Machine-learning estimates, not calculations

λ-NdBO3(101) on top of tetragonal K2PdCl4(001) by ML-predicted r2SCAN+rVV10 -> work of separation per unit area 0.45 J/m²
tetragonal Sr4As2O(001) on top of orthorhombic InOF(011) by ML-predicted r2SCAN+rVV10 -> work of separation per unit area 1.6 J/m²
hexagonal Zr(10-10) on top of rhombohedral Ge4As2Te7(0001) by ML-predicted r2SCAN+rVV10 (remark: this method failed a lab check: work of separation) -> work of separation per unit area 2.72 J/m²
Pnma Pt2Ge3(001) on R-3m PtTe(0001) by ML-predicted r2SCAN+rVV10 -> work of separation per unit area 0.95 J/m²